Estimates for ideal, clean interfaces

{"compound": "Pmmn Cu3Sn(100) on Immm Ti3B4(001)", "method": "estimated r2SCAN+rVV10", "work of separation [J/m²]": 2.78}
{"compound": "Na3OCl(110) [Pm-3m] with an YbIn(100) [Pm-3m] overlayer", "method": "estimated r2SCAN+rVV10", "remark": "this method failed a lab check: work of separation", "work of separation [J/m²]": 0.94}
{"compound": "LuRh2(100) [Fd-3m] with a BaAg5(11-21) [P6/mmm] overlayer", "method": "estimated r2SCAN+rVV10", "work of separation [J/m²]": 2.57}
{"compound": "Pb(001) bonded to X1 oxyorthosilicate-structured La2SiO5(−101)", "method": "estimated r2SCAN+rVV10", "remark": "this method failed a lab check: a work of adhesion's change between two substrates", "work of separation [J/m²]": 0.43}